Values estimated by a neural network:

[ML-r²SCAN] HInK2O8P2 [P21, monoclinic]: volume = 13.5 A^3/atom
[ML-r2SCAN+U] As3(PO4)2 [P-1]: volume = 15.0 A^3/atom
[ML-r2SCAN+rVV10] AgBr8Cd3 [C2/m, monoclinic]: volume = 28.6 A^3/atom
[ML-BEEF-vdW] CaPbPd [P-62m, hexagonal]: volume = 23.2 A^3/atom
[ML-r²SCAN] B2O6TiZn [R-3, rhombohedral]: volume = 9.03 A^3/atom
[ML-r²SCAN] Ag2Cu2Nb3 [R-3m, rhombohedral]: volume = 16.2 A^3/atom
[ML-r²SCAN] RuInAlSe3 [Cmcm]: volume = 22.8 A^3/atom
[ML-r²SCAN] Al7O28P3Sr8 [Pna21, orthorhombic]: volume = 13.2 A^3/atom
[ML-r²SCAN] BiO8RuSc2 [Cmmm, orthorhombic]: volume = 12.0 A^3/atom
[ML-r²SCAN] C21S12Si2Ti28 [P-1, triclinic]: volume = 12.2 A^3/atom
[ML-r²SCAN] SrYZn2Co20Si2 [P6/mmm]: volume = 12.8 A^3/atom
[ML-r²SCAN] BaCo4Tb2 [C2/m]: volume = 21.6 A^3/atom